formula	space group	functional	remark	result
orthorhombic Gd2TiO5	-	ML-r²SCAN and HSE06	-	electronic permittivity 3.97
Rb2Sr3Hf2MnSe12	P-1	ML-r²SCAN+rVV10	-	shear modulus 14.5 GPa
Y2HfS5	C2	ML-r2SCAN	-	energy of formation -2.14 eV per atom
ZrCr2/Si(111)	-	ML-r²SCAN with HSE06 band edges	this method failed a lab check	electron barrier 0.33 eV